Output of a DFT surrogate for real and hypothetical materials

ordered Hg0.5Zn0.5S (Cm, monoclinic)
functional: ML-r2SCAN
effective mass of holes: 0.7 m0

Br3 Cs2 F1 Hg1 (Immm, orthorhombic)
functional: ML-r²SCAN+rVV10
effective mass of holes: 1.1 m0

Cs1 Rb1 S4 Y2 (P-6m2, hexagonal)
functional: ML-r²SCAN+rVV10
effective mass of holes: 1.2 m0

Ba1 Cu2 Ge1 O12 Sr2 Y4 (P-1, triclinic)
functional: ML-r2SCAN
effective mass of holes: 7 m0

Al8 Be1 S12 Te4 Zn3 (P4/mmm, tetragonal)
functional: ML-r²SCAN+rVV10
effective mass of holes: 1.0 m0

Br8 Ga2 Th1 (P-1, triclinic)
functional: ML-r²SCAN+rVV10
effective mass of holes: 4 m0

Cu2 Ni1 O16 V4 Zn3 (P212121, orthorhombic)
functional: ML-r²SCAN+U
effective mass of holes: 15 m0

Cs2 Sr1 Te2 (Ibam, orthorhombic)
functional: ML-r²SCAN+rVV10
effective mass of holes: 2.3 m0